Properties predicted by machine learning for possibly hypothetical materials (not calculations):

hexagonal CdSe(10-10)/cubic GaAs(111)B heterojunction, fit 2 | ML-r²SCAN+rVV10 with HSE06 band edges | valence band offset ΔE_v (positive if lower in GaAs): -0.89 eV
cubic LiI(100)/cubic BaSnO3(110) heterojunction, fit 3 | ML-r²SCAN+rVV10 with HSE06 band edges | valence band offset ΔE_v (positive if lower in BaSnO3): 1.73 eV
tetragonal ScVO4(100)/rhombohedral RbLuS2(0001) heterojunction | ML-r²SCAN+rVV10 with HSE06 band edges | valence band offset ΔE_v (positive if lower in RbLuS2): -3.53 eV
cubic Cs2PtCl6(111)/cubic TlCl(110) heterojunction | ML-r²SCAN+rVV10 with HSE06 band edges | valence band offset ΔE_v (positive if lower in TlCl): -1.85 eV
cubic YPtSb(110)/orthorhombic CaZrO3(010) heterojunction | ML-r²SCAN+rVV10 with HSE06 band edges | valence band offset ΔE_v (positive if lower in CaZrO3): 4.30 eV
SiC(110) [F-43m]/tetragonal MgTa2O6(100) heterojunction | ML-r²SCAN+rVV10 with HSE06 band edges | valence band offset ΔE_v (positive if lower in MgTa2O6): 2.21 eV
cubic NbRuSb(110)/orthorhombic Sc2Se3(001) heterojunction | ML-r²SCAN+rVV10 with HSE06 band edges | valence band offset ΔE_v (positive if lower in Sc2Se3): 0.64 eV
P42/mnm FeGa3(001) on C2/m In2Ge2O7(110) | ML-r²SCAN+rVV10 with HSE06 band edges | valence band offset ΔE_v (positive if lower in In2Ge2O7): 3.40 eV
cubic PrN(100)/orthorhombic Ca3SiO(110) heterojunction | ML-r²SCAN+rVV10 with HSE06 band edges (remark: 4f levels left out) | valence band offset ΔE_v (positive if lower in Ca3SiO): -1.29 eV
cubic AlP(110)/cubic ZnAl2S4(110) heterojunction | ML-r²SCAN+rVV10 with HSE06 band edges | valence band offset ΔE_v (positive if lower in ZnAl2S4): 0.99 eV
P63mc MgTe(10-10) on Imm2 SrSi6N8(100) | ML-r²SCAN+rVV10 with HSE06 band edges | valence band offset ΔE_v (positive if lower in SrSi6N8): 1.38 eV
cubic CuI(100)/hexagonal AlN(10-10) heterojunction | ML-r²SCAN+rVV10 with HSE06 band edges | valence band offset ΔE_v (positive if lower in AlN): 1.95 eV
cubic BP(110)/cubic InP(110) heterojunction | ML-r²SCAN+rVV10 with HSE06 band edges | valence band offset ΔE_v (positive if lower in InP): 0.43 eV
cubic CaF2(110)/tetragonal GdVO4(110) heterojunction | ML-r²SCAN+rVV10 with HSE06 band edges (remark: 4f levels left out) | valence band offset ΔE_v (positive if lower in GdVO4): -1.81 eV
tetragonal SnF4(001)/cubic C(110) heterojunction | ML-r²SCAN+rVV10 with HSE06 band edges | valence band offset ΔE_v (positive if lower in C): -3.89 eV
orthorhombic P(010)/hexagonal SrCuAs(10-10) heterojunction | ML-r²SCAN+rVV10 with HSE06 band edges | valence band offset ΔE_v (positive if lower in SrCuAs): -0.26 eV